Rough figures, taken from calculations and perturbed at random

Q: What does approximate HSE06 give for B on Al's site next to Ca on Al's site in wurtzite AlN (P63mc)?
A: The Eb (B_Al^+ + Ca_Al^0 → (B_Al–Ca_Al)^+, positive = bound) is 0.93 eV.

Task: estimate the approximate HSE06 result for the Al_Ga-Ge_Ga associate in wurtzite gallium nitride (No. 186).
Answer: Eb (Al_Ga^0 + Ge_Ga^+ → (Al_Ga–Ge_Ga)^+, positive = bound) -0.18 eV

Task: estimate the approximate HSE06 result for the C_O-H_i associate in hafnium oxide (No. 29) (remark: the host may rearrange around C_O–H_i(+7); C_O–H_i(+7) may not be converged; the host may rearrange around C_O(+6); C_O(+6) may not be converged).
Answer: Eb (Fermi level at the host's own trapped hole's level, positive = bound) -1.44 eV

Task: estimate the approximate HSE06 result for substitutional Au next to interstitial vanadium in diamond cubic silicon.
Answer: Eb (Au_Si^- + vanadium_i^0 → (Au_Si–vanadium_i)^-, positive = bound) 2.53 eV

Q: What does approximate HSE06 give for the Ge_Zr-Nb_Zr associate in monoclinic zirconia?
A: The Eb (Fermi level at the host's own trapped hole's level, positive = bound) is 0.21 eV.